Estimated by a model fitted to DFT

| Formula | System | Functional | Complex binding energy (energy released on pairing) for Fermi energy at mid-gap [eV] |
|---|---|---|---|
| cubic diamond (carbon) | O_C-Sb_C associate | estimated HSE06 | 3.14 |